Surrogate-model predictions

When Be on In's site next to a vacancy of In in bixbyite In2O3 is calculated with ML-estimated HSE06 (remark: shallow levels aren't counted), the transition level below conduction band (+2/+1) is 2.02 eV. When interstitially diffusing Hf carrying total charge +1 in ZnTe (zinc-blende) is calculated with estimated r2SCAN, the diffusion barrier is 1.69 eV. We ran surrogate HSE06 on a Ni_i interstitial beside substitutional niobium on the tin sublattice in rutile SnO2 (P42/mnm) and found that its defect-pair binding energy for Nb_Sn(+1) + Ni_i(+1) → Nb_Sn–Ni_i(+2) is -0.31 eV. When the La_Hf-Zn_Si complex in HfSiO4 (I41/amd) is calculated with ML-HSE06, the binding energy (attraction positive) for La_Hf(-1) + Zn_Si(0) → La_Hf–Zn_Si(-1) is 0.38 eV. We ran surrogate HSE06 on a complex of a C atom occupying a Si site and Mn in place of one Ge atom in zinc-blende SiGe (an ordered alloy) (remark: shallow levels aren't counted) and found that its 0/-1 level relative to the VBM is 0.77 eV. When a Sr_La substitution beside a Na atom occupying a La site in rhombohedral LaAlO3 (R-3c) is calculated with estimated HSE06 (remark: shallow levels aren't counted), the thermodynamic charge transition level (-1/-2) from the valence band is 0.75 eV. When substitutional Cl on the O sublattice paired with a P atom occupying a Zr site in monoclinic ZrO2 is calculated with ML-estimated HSE06, the binding energy, neutral complex from neutral partners is 2.26 eV. We ran ML-HSE06 on Ni on Hf's site next to Sn on Hf's site in monoclinic HfO2 (P21/c) and found that its binding energy (positive if they attract) (Ni_Hf(+1) + Sn_Hf(0) → Ni_Hf–Sn_Hf(+1)) is 0.1 eV. When one Te atom in place of a host P atom and In on the P sublattice side by side in zinc-blende InP (F-43m) is calculated with estimated HSE06, the binding energy (Fermi level at mid-gap) is 0.1 eV. When C on N's site next to interstitial Na in wurtzite AlN is calculated with surrogate HSE06, the neutral-state association energy is 4.83 eV. We ran surrogate HSE06 on a single Sb atom replacing C and one Pd atom in place of a host C atom side by side in 4H-SiC and found that its binding energy in the neutral charge state is 1.72 eV. When a Be atom at an interstitial site paired with a N interstitial in alpha-GaN is calculated with ML-predicted HSE06 (remark: shallow levels aren't counted), the transition level above valence band (+3/+2) is 0.14 eV. When a complex of a P_S substitution and a Zn vacancy in zinc-blende ZnS (F-43m) is calculated with ML-predicted HSE06 (remark: shallow levels aren't counted), the transition level above valence band (-2/-3) is 2.46 eV. We ran estimated r2SCAN on N atom at an interstitial site [-1] in Al2O3 (R-3c) (corundum) and found that its migration energy is 1.94 eV. When the 0 state of interstitially diffusing Cr in Si (Fd-3m) (diamond-cubic) is calculated with surrogate r2SCAN, the migration barrier is 0.98 eV. We ran surrogate HSE06 on a zinc atom occupying a magnesium site beside gallium on the magnesium site in MgO (Fm-3m) (remark: shallow levels aren't counted) and found that its +1/-1 charge-state transition energy above the VBM is 5.63 eV. We ran estimated HSE06 on Ga on S's site next to Ti on Mo's site in 2H-MoS2 (P63/mmc) and found that its energy gain upon Ga_S(0) + Ti_Mo(-2) → Ga_S–Ti_Mo(-2) is 0.07 eV. When a complex of Ba replacing a Ga atom and a Cl atom at an interstitial site in CuAu-I ordered InGaAs2 (P-4m2) (an ordered alloy) is calculated with ML-HSE06, the binding energy of the pair in charge state 0 is 0.72 eV. We ran ML-HSE06 on the Cu-on-Hf substitution directly beside Y at a site normally held by Hf in HfZrO4 (Pc) (an ordered alloy) and found that its binding energy associated with Cu_Hf(-2) + Y_Hf(-1) → Cu_Hf–Y_Hf(-3) is -0.1 eV. When substitutional Li on the Ga sublattice paired with Sr replacing a Ga atom in β-Ga2O3 is calculated with ML-estimated HSE06 (remark: shallow levels aren't counted), the transition level above valence band (-1/-2) is 2.37 eV. When the Mo_W-C_i pair in tungstenite (WS2) (P63/mmc) is calculated with ML-estimated HSE06, the binding energy (positive if they attract) (Fermi level at the valence band's top) is 0.11 eV. When Si substituting for Ca directly beside a single Be interstitial in fluorite CaF2 is calculated with ML-estimated HSE06, the stabilization energy of the pair in Si_Ca(+2) + Be_i(+2) → Si_Ca–Be_i(+4) is -0.44 eV. We ran ML-predicted HSE06 on the nearest-neighbour configuration of substitutional Si on the In site and the Hf-on-In substitution in crystalline InGaZnO4, with Ga and Zn ordered in rows and found that its energy released by the reaction Hf_In(+1) + Si_In(+1) → Hf_In–Si_In(+2) is -0.04 eV. We ran ML-predicted HSE06 on the 1NN complex of Si occupying one N site with a single Mn atom replacing Si in β-Si3N4 and found that its binding energy (positive if they attract) (Fermi level at the conduction band's bottom) is -0.28 eV.